Estimates from a network trained on simulations for materials that may not exist (not calculations).

ML-r2SCAN meta-GGA run on stack with a mixed oxide of tin (50%) and tungsten (50%) between amorphous SiO2 and amorphous HfO2 (remark: a learned potential made the glass; this method failed a lab check; the HfO2 is largely crystalline) finished: V_t shift = -0.218 V
ML-r2SCAN+rVV10 run on SnO2-doped GeO2 glass (15 mol% SnO2) (remark: a learned potential made the glass) finished: density ρ = 4.03 g/cc
ML-r2SCAN+D3 run on S56Si44 glass (remark: a learned potential made the glass) finished: formation energy per atom = -0.47 eV per atom
ML-r2SCAN meta-GGA run on Sc3IrAl3Si2 [P-62m] finished: plasma energy ħω_p = 2.84 eV
ML-r2SCAN+rVV10 run on amorphous In68Mo26Ti6 oxide (remark: a learned potential made the glass) finished: density ρ = 6.43 g/cc
ML-r2SCAN meta-GGA run on La4Ni6Ge3Pd5 [Fmmm], (0 1 0) face finished: E_surf = 1.32 J m⁻²
ML-r2SCAN meta-GGA run on film of crystalline Ti3YN4 on a-HfSiO4, with 4.5 interfacial O atoms per nm² (remark: a learned potential made the glass; this method failed a lab check) finished: effective work function (EWF) = 4.95 eV
ML-r2SCAN+rVV10 with HSE06 band edges run on Pb (001)/scheelite-structured PbWO4 (101) interface finished: n-type SBH = 1.84 eV
an ML model of a dielectric-dependent hybrid with spin–orbit coupling run on junction between Ba0.5Ca0.5Zr0.75Ge0.25O3 and AgNbO3, strained to LaSc0.5In0.5O3 (001) (remark: this method failed a lab check) finished: VBM of Ba0.5Ca0.5Zr0.75Ge0.25O3 relative to AgNbO3 = -1.15 eV
ML-HSE06 hybrid DFT run on Nb2ZrZnO8 [P2], point defect Sc_Zr (remark: further charges may be stable) finished: acceptor ionization energy (0/-) = 0.74 eV
ML-DD-RSH-CAM run on LaAlO3 [Cmcm], V on La's site (remark: further charges may be stable) finished: acceptor ionization energy (0/-) = 4.96 eV
ML-r2SCAN meta-GGA run on TiY6S5 [P4/mmm], (0 0 1) face finished: E_surf = 0.74 J m⁻²
ML-r2SCAN with hybrid band edges run on amorphous Si0.9Lu0.1O1.95 on Si (remark: a learned potential made the glass; this method failed a lab check) finished: conduction band discontinuity (Si0.9Lu0.1O1.95 minus Si) = 2.81 eV
ML-r2SCAN with HSE06 band edges run on CaZrF6 [Cmme], F vacancy, in the growth that favours it most (remark: further charges may be stable) finished: formation energy with the Fermi level at midgap = -1.90 eV
ML-r2SCAN meta-GGA run on GaPtNiHf [P-3m1] finished: plasma energy ħω_p = 4.19 eV
an ML model of an optimally tuned hybrid with spin-orbit coupling run on SnIn2I8 [C2/m] finished: predicted E_gap = 2.87 eV